Surrogate-model predictions

the Cr3C2 (101)/HfH2 (101) interface was studied in ML-r2SCAN+rVV10, where its separation work equals 3.4 J/m2.

Within ML-r2SCAN+rVV10, the Sc5Ge3 (0001)/trigonal La2O3 (0001) interface (remark: this method failed a lab check: work of separation) is found to have a separation work of 1.5 J/m2.

the Ta2C (01-11)/MnO2 (110) interface was studied in ML-r2SCAN+rVV10 (remark: this method failed a lab check: work of separation), where its separation work equals 3.1 J/m2.

Fm-3m TiC(100) on P63/mmc MoTe2(0001) was studied in ML-r2SCAN+rVV10 (remark: this method failed a lab check: work of separation), where its separation work equals 0.5 J/m2.

Within ML-r2SCAN+rVV10, the Rh2S3 (100)/Zn2SnO4 (001) [spinel (100)] interface is found to have a separation work of 1.1 J/m2.

Within ML-r2SCAN+rVV10, Fd-3m LuIr2(110) on I4/m Zr5Te4(100) is found to have a separation work of 2.2 J/m2.

Within ML-r2SCAN+rVV10, the Rh2P (110)/RhSi (110) interface is found to have a separation work of 3 J/m2.

Within ML-r2SCAN+rVV10, the PtCoO2 (01-12)/LaCd (110) interface is found to have a separation work of 2.9 J/m2.

CuAu(101) on YAlO3(100) (orthorhombic perovskite structure) was studied in ML-r2SCAN+rVV10 (remark: this method failed a lab check: a work of adhesion's change between two substrates), where its ideal work of separation (W_sep) equals 1.1 J/m2.

the PtSi (111)/Ce (001) interface was studied in ML-r2SCAN+rVV10 (remark: this method has passed no lab check, and failed one on pairs that react), where its ideal work of separation (W_sep) equals 3.4 J/m2.

the ZrSi2 (021)/rhombohedral GeTe (11-20) interface was studied in ML-r2SCAN+rVV10 (remark: this method failed a lab check: work of separation), where its separation work equals 1 J/m2.

Within ML-r2SCAN+rVV10, the ZrSi (010)/Ba2Bi2O5 (100) interface (remark: this method failed a lab check: work of separation) is found to have a separation work of 1.1 J/m2.

Within ML-r2SCAN+rVV10, the TiRe (110)/BaSnF6 (01-12) interface (remark: this method failed a lab check: work of separation) is found to have a separation work of 1.4 J/m2.

Within ML-r2SCAN+rVV10, the YGe3 (010)/Hf5Ge3 (10-10) interface is found to have a separation work of 3.5 J/m2.

the Ta2Se (001)/Zn (10-10) interface was studied in ML-r2SCAN+rVV10, where its separation work equals 0.6 J/m2.

Within ML-r2SCAN+rVV10, Pm-3m VTc(100) on I-4 ZnIn2Te4(100) (remark: this method failed a lab check: work of separation) is found to have a separation work of 2.5 J/m2.